Please note that all values here are machine-learned estimates of the indicated method's results, not actual calculations or measurements. Some random noise has been added.

Evaluating the pair binding energy (neutral charge states, negative if unbound) for a complex of an adsorbed iron atom and hydrogen on the Mo sublattice at nearest-neighbour separation in 1L-MoTe2 with estimated HSE gives 2.4 eV.
At the estimated HSE level, the binding energy (positive if they attract) (between neutral defects) for As on a lattice site complexed with Sr on a lattice site (AsGe–SrGe) in α-Ge is about 2.2 eV.
For the N(i)–V(Ge) complex in zinc blende SiGe (ordered alloy structure), the estimated HSE complex binding energy (isolated defects minus complex) for neutral defects is about 2.48 eV.
Q: What is the estimated HSE binding energy of the complex for neutral defects (positive = bound) for Bi on Si's site next to Ti on Si's site in diamond cubic Si (Fd-3m)? A: 1.4 eV.
Modelling the Hf–C complex (Hf_Ge–C_Ge) in diamond-cubic Ge with estimated HSE, one finds that the complex binding energy for neutral defects (energy released on pairing) is 1.6 eV.
Estimated interfacial work of separation (both surfaces relaxed, impurity retained by the one that binds it more strongly) for the Pt(111)/ZnO(11-20) stack with a sheet density of 1.0e15 hydrogen atoms per cm² between the layers (remark: not checked against measurements) (estimated r²SCAN): 1.37 J/m^2.
For O_i–Ca_Si in zincblende SiGe (an ordered alloy), we find the estimated HSE binding energy of the complex (neutral defects, positive if bound) to be 1.1 eV.
Estimated r²SCAN puts the relaxed work of separation for the CoAl(110)-on-tungsten carbide-structured TaN(10-10) interface carrying 2.6 atoms of sulfur per square nanometre (remark: not checked against measurements) at about 0.3 J/m^2.
The short answer is that the estimated r²SCAN bulk-to-interface transfer energy (dopant energy at the best interface site minus that in the semiconductor) for an extra vanadium atom between lattice sites at the plane of contact between Sc0.8Y0.2O1.5 and Si(001) (remark: an idealized interface; a learned potential made the glass) is 0.33 eV.
In this work, the segregation energy (best interface site versus semiconductor bulk, negative values favour pile-up) for an extra platinum atom between lattice sites at the interface of Ge(001) with an overlayer of ScSb (remark: an idealized interface) at the estimated r²SCAN level is -3.0 eV.
Entry for the Os(0001)-on-Pd2Si(11-21) interface carrying chlorine at an areal density of 3.8 nm^-2 (remark: this method has passed no lab check, and failed one on pairs that react): estimated r²SCAN+rVV10 relaxed separation work = about 1.76 J/m^2.
With estimated HSE, the binding energy of the complex for neutral defects (energy released on pairing) for P_Si–P_Si in zinc-blende SiGe (F-43m, ordered alloy) is 0.91 eV.
The table lists the estimated r²SCAN+rVV10 work of separation after relaxation for the Hf(0001)/CoSi(001) interface after the addition of 6.3e14 atoms/cm² of fluorine (remark: this method has passed no lab check, and failed one on pairs that react) as 2.43 J/m^2.
Estimated r²SCAN segregation energy (best interface site versus semiconductor bulk, negative values favour pile-up) for a single niobium interstitial at the interface of NbCr2 on Si(111) (remark: an idealized interface): about -2.7 eV.
The short answer is that the estimated r²SCAN work of separation after relaxation for the K(110)/Ni2Si(100) junction incorporating 3.9 nitrogen atoms per square nanometre (remark: not checked against measurements) is 1.5 J/m^2.
When SrO on SiGe(001) with an interstitial tungsten atom at the interface (remark: an idealized interface; a learned potential made the glass) is treated with estimated r²SCAN, the energy of segregation (dopant at the optimal interface site minus dopant in the semiconductor) is about -0.5 eV.
Estimated HSE | the dopant-decorated vacancy Sb2AlV in Si-I (remark: all defects neutral) | total vacancy-dopant binding energy | 4.7 eV
The table lists the estimated r²SCAN relaxed adhesion energy (work per area to split the interface, minimized over which surface keeps the impurity) for LaScO3(010) coated with Nb(110), with 1.1e15 atoms/cm² of zirconium at the boundary (remark: not checked against measurements) as 1.9 J/m^2.
